Neural-network predictions for known or invented materials (not first-principles results)

crystal & method & result \\
\hline
film of tetragonal Ag$_{2}$BaGeS$_{4}$(100) on orthorhombic AgCuS(010) & ML-r2SCAN+rVV10 with HSE06 band edges & valence band discontinuity ΔE$_{v}$ (positive if higher in Ag$_{2}$BaGeS$_{4}$) -0.13 eV \\
P-3m1 Ba5Ta4O15(0001) on C2/m BiSe2(100) & ML-r2SCAN+rVV10 with HSE06 band edges & valence band discontinuity ΔE$_{v}$ (positive if higher in Ba$_{5}$Ta$_{4}$O$_{15}$) -1.70 eV \\
film of rock-salt LiF(100) on cubic LaAlO$_{3}$(110) & ML-r2SCAN+rVV10 with HSE06 band edges & valence band discontinuity ΔE$_{v}$ (positive if higher in LiF) -2.83 eV \\
film of rhombohedral Cs$_{2}$O(0001) on tetragonal Si$_{3}$Ge(112) [diamond structure (110)] & ML-r2SCAN+rVV10 with HSE06 band edges & valence band discontinuity ΔE$_{v}$ (positive if higher in Cs$_{2}$O) -0.23 eV \\